# Learned estimates of DFT results for known or invented materials (not calculations)

We ran ML-r2SCAN+rVV10 on the trigonal ZrTe2 (0001)/rhombohedral Sb2Te2Se (0001) interface (remark: this method failed a lab check) and found that its work of separation is 0.28 J/m^2.
When the orthorhombic IrGe (001)/monoclinic NbAs2 (001) interface is calculated with ML-r2SCAN+rVV10 (remark: this method failed a lab check), the work of separation is 2.89 J/m^2.
When P42/mnm ZnF2(101) on I-42d CuInSe2(110) is calculated with ML-r2SCAN+rVV10 (remark: this method failed a lab check), the work of separation is 0.58 J/m^2.
When Pnma NiGe(001) on F-43m ScPdSb(110) is calculated with ML-r2SCAN+rVV10 (remark: this method failed a lab check), the work of separation is 2.00 J/m^2.
When the C49 ZrSi2 (001)/cubic MgAl2O4 (110) interface is calculated with ML-r2SCAN+rVV10 (remark: this method failed a lab check), the work of separation is 1.30 J/m^2.
When the cubic AlP (110)/orthorhombic Ba2ZnBi2 (010) interface is calculated with ML-r2SCAN+rVV10 (remark: this method failed a lab check), the work of separation is 0.61 J/m^2.
When the orthorhombic ScSi (010)/tetragonal AlGaAs2 (112) [zincblende (110)] interface is calculated with ML-r2SCAN+rVV10 (remark: this method failed a lab check), the work of separation is 1.33 J/m^2.
When the hexagonal TaSi2 (10-11)/MAX-phase Ti2AlN (0001) interface, lattice match 3 is calculated with ML-r2SCAN+rVV10 (remark: this method failed a lab check), the work of separation is 4.56 J/m^2.
We ran ML-r2SCAN+rVV10 on P63mc MoN(10-11) on F-43m AlSb(111)B (remark: this method failed a lab check) and found that its work of separation is 2.34 J/m^2.
We ran ML-r2SCAN+rVV10 on the cubic FeRh (110)/cubic Lu2O3 (110) interface (remark: this method failed a lab check) and found that its work of separation is 1.59 J/m^2.
When Cmcm Sr3Sn2O7(100) on C2/m SrBi2O4(100) is calculated with ML-r2SCAN+rVV10 (remark: this method failed a lab check), the work of separation is 0.47 J/m^2.
We ran ML-r2SCAN+rVV10 on F-43m BeTe(111)B on P63/mmc InGaO3(0001) (remark: this method failed a lab check) and found that its work of separation is 1.54 J/m^2.
When the α2-Ti3Al (0001)/tetragonal SnO2 (101) interface is calculated with ML-r2SCAN+rVV10 (remark: this method failed a lab check), the work of separation is 5.53 J/m^2.
When the tetragonal Ba2HfS4 (001)/hexagonal TlInS2 (0001) interface is calculated with ML-r2SCAN+rVV10 (remark: this method failed a lab check), the work of separation is 0.29 J/m^2.
When the orthorhombic Cr3C2 (100)/orthorhombic GeS (001) interface is calculated with ML-r2SCAN+rVV10 (remark: this method failed a lab check), the work of separation is 2.40 J/m^2.
We ran ML-r2SCAN+rVV10 on P21/m Ta2Se3(10-1) on Pna21 BeSiN2(100) (remark: this method failed a lab check) and found that its work of separation is 0.59 J/m^2.
When the hexagonal Pd2Si (10-10)/rock-salt LiF (100) interface is calculated with ML-r2SCAN+rVV10 (remark: this method failed a lab check), the work of separation is 0.37 J/m^2.
We ran ML-r2SCAN+rVV10 on Fm-3m TiC(100) on Fm-3m CoO(100) (remark: this method failed a lab check) and found that its work of separation is 2.80 J/m^2.
When the cubic InP (110)/orthorhombic GeS (100) interface is calculated with ML-r2SCAN+rVV10 (remark: this method failed a lab check), the work of separation is 0.36 J/m^2.
When Pmn21 Ag3PSe4(010) on F-43m GaP(100) is calculated with ML-r2SCAN+rVV10 (remark: this method failed a lab check), the work of separation is 0.90 J/m^2.
We ran ML-r2SCAN+rVV10 on the tetragonal Zr5Te4 (110)/YAs (100) [Fm-3m] interface (remark: this method failed a lab check) and found that its work of separation is 0.76 J/m^2.
When the cubic Na2Se (110)/α-SnWO4 (010) interface is calculated with ML-r2SCAN+rVV10 (remark: this method failed a lab check), the work of separation is 0.52 J/m^2.
We ran ML-r2SCAN+rVV10 on the hexagonal Cr2AlC (0001)/6H SiC (0001)B interface (remark: this method failed a lab check) and found that its work of separation is 5.38 J/m^2.
We ran ML-r2SCAN+rVV10 on Pm-3m YPt3(110) on Fd-3m Gd2Sn2O7(110) (remark: this method failed a lab check) and found that its work of separation is 1.74 J/m^2.
We ran ML-r2SCAN+rVV10 on the rhombohedral RbErO2 (10-14)/TaRuBi (100) [F-43m] interface (remark: this method failed a lab check) and found that its work of separation is 1.17 J/m^2.
When the cubic LaPd3 (100)/hexagonal MoSe2 (0001) interface, lattice match 2 is calculated with ML-r2SCAN+rVV10 (remark: this method failed a lab check), the work of separation is 1.22 J/m^2.
When Cmcm KCuO2(010) on I4/mmm Ba2SnO4(001) is calculated with ML-r2SCAN+rVV10 (remark: this method failed a lab check), the work of separation is 0.46 J/m^2.
We ran ML-r2SCAN+rVV10 on the tetragonal TiAlN2 (110) [rock salt (100)]/orthorhombic FeAl3Si2 (110) interface (remark: this method failed a lab check) and found that its work of separation is 1.81 J/m^2.
When the monoclinic Te2O5 (001)/rock-salt NdSb (100) interface is calculated with ML-r2SCAN+rVV10 (remark: this method failed a lab check), the work of separation is 1.21 J/m^2.
We ran ML-r2SCAN+rVV10 on the γ′-Cu3Al (001)/tetragonal TeO2 (101) interface (remark: this method failed a lab check) and found that its work of separation is 1.26 J/m^2.
We ran ML-r2SCAN+rVV10 on the pyrite-type PdSb2 (100)/cubic PbSe (100) interface (remark: this method failed a lab check) and found that its work of separation is 0.52 J/m^2.
We ran ML-r2SCAN+rVV10 on the cubic BaSe (100)/tetragonal CuGaS2 (101) interface (remark: this method failed a lab check) and found that its work of separation is 0.53 J/m^2.